Estimates from a network trained on simulations for known or invented materials (not first-principles results)

Crystal, Symmetry, System, Method, Lattice thermal conductivity without isotope scattering [W/(m K)]
tetragonal TiMnCu2S4, "I-42m, #121", at a temperature of 300 K, ML-r2SCAN, 4.5